Neither calculated nor measured, every value below is a machine-learned model's estimate of what the named method would find. Some random noise has been added.

In the case of GaAs with a single Ta interstitial sitting right next to W at an interstitial site, the binding energy (cost of moving the two defects far apart, all species neutral) from ML-predicted HSE06 is about 1.71 eV.
In this work, the pairing energy (isolated neutral defects minus neutral pair, positive if bound) for a pair of adjacent defects in ZnSe comprising S substituting for Se and interstitial Cu at the ML-predicted HSE06 level is 0.68 eV.
For the neutral-pair binding energy of SrTiO3 containing C substituting for O and interstitial W as nearest neighbours, ML-predicted HSE06 yields 4.6 eV.
The binding energy for the S_O substitutional defect immediately neighbouring Zn substituting for Al in Al2O3 (C2/m) (remark: all defects neutral), according to ML-predicted HSE06, is about 1.3 eV.
For the N_i defect directly beside Ru at a site normally held by Y in Y2O3 (Ia-3), the ML-predicted HSE06 neutral binding energy (referenced to the two isolated neutral defects, positive if pairing is favoured) is about 1.6 eV.
Here the defect-defect binding energy for a pair of adjacent defects in rock-salt MgO comprising interstitial Li and the Be_Mg substitutional defect (remark: all defects neutral) is given by ML-predicted HSE06 as about 3.1 eV.
The binding energy (cost of moving the two defects far apart, all species neutral) for the 1NN complex of the H_O substitutional defect with a single B interstitial in orthorhombic Si2N2O, according to ML-predicted HSE06, is about 4.3 eV.
Turning to one B atom in an interstitial position paired with substitutional Be on the Ga site at nearest-neighbour distance in zinc-blende GaAs, the ML-predicted HSE06 pair dissociation energy (energy needed to split the neutral pair into isolated neutral defects) amounts to about 2.0 eV.
Question: For a complex of the S interstitial and the Cl_i defect at nearest-neighbour separation in 4H-SiC, what is the neutral complex binding energy in ML-predicted HSE06? Answer: about 1.2 eV.
Checked the ML-predicted HSE06 defect binding energy (pair and separate parts all uncharged, positive means bound) for S on the Te sublattice directly beside the N interstitial in CdTe and got 0.87 eV.
